Surrogate-model predictions

With surrogate r2SCAN+rVV10, we obtain for fcc Pd (100) covered by rutile RuO2 (110) a work of separation of 2.01 J/m².

Calculations on D03 LaMg3 (100) covered by tetragonal Nb5Te4 (110) with surrogate r2SCAN+rVV10 yield a work of separation of 1.3 J/m².

Calculations on orthorhombic BaSiO3 (001) covered by orthorhombic PtSi (011) with surrogate r2SCAN+rVV10 (remark: this method failed a lab check: work of separation) yield a work of separation of 1.45 J/m².

With surrogate r2SCAN+rVV10, we obtain for L-Mg2NF (101) covered by orthorhombic GeSe (100) a work of separation of 0.52 J/m².

With surrogate r2SCAN+rVV10, we obtain for Fm-3m Pb(100) on Fm-3m GdSb(100) a work of separation of 0.94 J/m².

Calculations on P-31c Ti6O(10-10) on P4/mmm TiAl(101) with surrogate r2SCAN+rVV10 yield a work of separation of 3.52 J/m².

With surrogate r2SCAN+rVV10, we obtain for tetragonal Co2B (101) covered by marcasite-type CuSe2 (001) a work of separation of 2.49 J/m².

With surrogate r2SCAN+rVV10, we obtain for P2/c MgWO4(110) on Pca21 HfO2(110) a work of separation of 2.79 J/m².

With surrogate r2SCAN+rVV10, we obtain for Fd-3m YPt2(111) on I4/mcm CoSn2(110) a work of separation of 2.78 J/m².

With surrogate r2SCAN+rVV10, we obtain for orthorhombic Gd3NbO7 (010) covered by scheelite CaWO4 (001) a work of separation of 1.43 J/m².

Calculations on monoclinic ZrSe3 (001) covered by cubic RhSi (110) with surrogate r2SCAN+rVV10 (remark: this method failed a lab check: work of separation) yield a work of separation of 0.85 J/m².

Calculations on D022 NbGa3 (101) covered by hexagonal WC (11-20) with surrogate r2SCAN+rVV10 yield a work of separation of 3.7 J/m².

Calculations on Fm-3m TaN(100) on I4/mmm Ca4Bi2O(001) with surrogate r2SCAN+rVV10 (remark: this method failed a lab check: work of separation) yield a work of separation of 0.97 J/m².

Calculations on orthorhombic CaBr2 (010) covered by fcc Co (100) with surrogate r2SCAN+rVV10 (remark: this method failed a lab check: work of separation) yield a work of separation of 0.64 J/m².

With surrogate r2SCAN+rVV10, we obtain for orthorhombic Ru4Si3 (001) covered by tetragonal TiAl (001) a work of separation of 4.76 J/m².

Calculations on orthorhombic PbO (100) covered by cubic ScPt3 (111) with surrogate r2SCAN+rVV10 (remark: this method failed a lab check: work of separation) yield a work of separation of 1.11 J/m².

With surrogate r2SCAN+rVV10, we obtain for cubic Mg2Ge (111) covered by bcc Mo (111) (remark: this method failed a lab check: work of separation) a work of separation of 3.14 J/m².

Calculations on WC-type MoP (10-11) covered by orthorhombic Nb2C (011) with surrogate r2SCAN+rVV10 yield a work of separation of 3.41 J/m².

Calculations on cubic BaS (100) covered by cubic ZrN (100) with surrogate r2SCAN+rVV10 (remark: this method failed a lab check: work of separation) yield a work of separation of 0.8 J/m².

Calculations on tetragonal Pt3Ge (211) covered by hexagonal C (0001) with surrogate r2SCAN+rVV10 yield a work of separation of 0.46 J/m².

Calculations on monoclinic HfZrO4 (001) [ferroelectric hafnia (100)] covered by trigonal Ac2O3 (0001) with surrogate r2SCAN+rVV10 yield a work of separation of 1.96 J/m².

Calculations on tetragonal CdSnAs2 (101) covered by trigonal CaMg2N2 (0001) with surrogate r2SCAN+rVV10 yield a work of separation of 0.65 J/m².

With surrogate r2SCAN+rVV10, we obtain for R-3m AgScO2(0001) on F-43m AlAs(110) a work of separation of 1.84 J/m².

Calculations on half-Heusler TmNiSb (110) covered by cubic HoTe (100) with surrogate r2SCAN+rVV10 (remark: this method failed a lab check: work of separation) yield a work of separation of 1.43 J/m².

Calculations on rhombohedral LiCoO2 (10-14) covered by monoclinic Ni3Sn4 (001) with surrogate r2SCAN+rVV10 (remark: this method failed a lab check: work of separation) yield a work of separation of 1.41 J/m².

With surrogate r2SCAN+rVV10, we obtain for P-6m2 TaN(10-10) on I4/mmm Ba4As2O(101) (remark: this method failed a lab check: work of separation) a work of separation of 0.84 J/m².

Calculations on hexagonal Ho (10-10) covered by D03 Fe3Al (100) with surrogate r2SCAN+rVV10 yield a work of separation of 3.36 J/m².

With surrogate r2SCAN+rVV10, we obtain for bcc Li (110) covered by tetragonal V3B2 (201) a work of separation of 2.14 J/m².

Calculations on Pnma MoO3(100) on Amm2 SrNb6O16(010) with surrogate r2SCAN+rVV10 yield a work of separation of 0.47 J/m².

With surrogate r2SCAN+rVV10, we obtain for orthorhombic BaCO3 (101) covered by cubic LaN (100) a work of separation of 0.69 J/m².

Calculations on tetragonal BPO4 (100) covered by bcc W (100) with surrogate r2SCAN+rVV10 (remark: this method failed a lab check: work of separation) yield a work of separation of 1.02 J/m².

Calculations on cubic Y2Ti2O7 (110) covered by δ-Ni2Si (001) with surrogate r2SCAN+rVV10 (remark: this method failed a lab check: work of separation) yield a work of separation of 1.65 J/m².